# ML estimates for possibly hypothetical materials (not simulated directly)

Q: What does ML-r2SCAN give for Ca2IrPtAl4 (space group Amm2)?
A: The Drude plasma frequency is 4.3 eV.

Q: What does ML-r2SCAN give for BaCaCr2Si2 (space group P-1)?
A: The Drude plasma frequency is 1.6 eV.

Task: estimate the ML-r2SCAN result for Ni2Cu6Au (space group R-3m).
Answer: Drude plasma frequency 5.6 eV

Q: What does ML-r2SCAN give for ordered Zr0.5Ti1.5Mo (space group P4/mmm)?
A: The Drude plasma frequency is 4.8 eV.

Q: What does ML-r2SCAN give for Mg7Zr21Ni13Pd2Rh7 (space group P4/mmm)?
A: The Drude plasma frequency is 2.9 eV.

Q: What does ML-r2SCAN give for Ti5Al3N (space group P63/mcm)?
A: The Drude plasma frequency calculated with r2SCAN is 2.5 eV.

Task: estimate the ML-r2SCAN result for Y2RuPt3Sc4 (space group P-4m2).
Answer: Drude plasma frequency 3.1 eV

Task: estimate the ML-r2SCAN result for PtSnGe (space group F-43m).
Answer: Drude plasma frequency 6.1 eV

Q: What does ML-r2SCAN give for HfTi2NbRu8C6 (space group Pmmm)?
A: The Drude plasma frequency is 3.4 eV.

Q: What does ML-r²SCAN+rVV10 give for Ga2BiSe (space group I41/amd)?
A: The Drude plasma frequency is 5.3 eV.

Task: estimate the ML-r2SCAN result for Zr4PdSb2 (space group I4/mcm).
Answer: Drude plasma frequency 2.3 eV

Q: What does ML-r2SCAN give for S4AuSn2 (space group R-3m)?
A: The Drude plasma frequency is 3.0 eV.

Q: What does ML-r²SCAN+rVV10 give for Ho4GaSe3 (space group P41)?
A: The Drude plasma frequency is 3.6 eV.

Task: estimate the ML-r2SCAN result for Ba3Al2ZnCuPt5 (space group P-6m2).
Answer: Drude plasma frequency 4.0 eV

Q: What does ML-r2SCAN give for CaCu6Zn4 (space group P-6m2)?
A: The Drude plasma frequency is 6.2 eV.

Task: estimate the ML-r²SCAN+rVV10 result for HgInLaSe4 (space group Imma).
Answer: Drude plasma frequency 0.6 eV

Task: estimate the ML-r2SCAN result for NbNiPd2 (space group I4/mmm).
Answer: Drude plasma frequency 4.3 eV

Task: estimate the ML-r2SCAN result for ZrGa8Ni4Sn5 (space group I4/mmm).
Answer: Drude plasma frequency 4.1 eV

Task: estimate the ML-r2SCAN result for Pd4IrO (space group P2/m).
Answer: Drude plasma frequency 4.3 eV

Q: What does ML-r2SCAN give for MgNi5Al6 (space group Cmmm)?
A: The Drude plasma frequency is 5.6 eV.

Task: estimate the ML-r2SCAN result for Y7Ni2Te2 (space group Imm2).
Answer: Drude plasma frequency calculated with r2SCAN 1.8 eV

Task: estimate the ML-r2SCAN result for Sc3Zn2Al2 (space group C2/m).
Answer: Drude plasma frequency 3.1 eV

Q: What does ML-r2SCAN give for LiCa6Cu2Ni3N6 (space group P-4m2)?
A: The Drude plasma frequency is 2.3 eV.

Q: What does ML-r2SCAN give for Cr3FeRu12 (space group P4/mmm)?
A: The Drude plasma frequency is 5.0 eV.

Q: What does ML-r²SCAN+U give for Ruddlesden–Popper Sr4V3O10?
A: The Drude plasma frequency is 2.1 eV.

Task: estimate the ML-r²SCAN+rVV10 result for K3TlNp2Te6 (space group C2/m).
Answer: Drude plasma frequency 0.9 eV

Q: What does ML-r2SCAN give for Ti8PdZn3 (space group P4/mmm)?
A: The Drude plasma frequency is 3.1 eV.

Q: What does ML-r2SCAN give for Y3Ge5Ir2Rh (space group P-6m2)?
A: The Drude plasma frequency is 3.8 eV.

Q: What does ML-r2SCAN give for Ba4Mg5Zn5Cu12 (space group P4332)?
A: The Drude plasma frequency is 2.8 eV.

Task: estimate the ML-r2SCAN result for SrScMgGa (space group Pmm2).
Answer: Drude plasma frequency 2.8 eV

Q: What does ML-r²SCAN, from the Fermi surface give for Sc4CBi2N (space group P-3m1)?
A: The mean intraband plasma frequency is 4.7 eV.

Q: What does ML-r²SCAN+rVV10 give for CuNb2Te4 (space group C2/m)?
A: The Drude plasma frequency is 2.6 eV.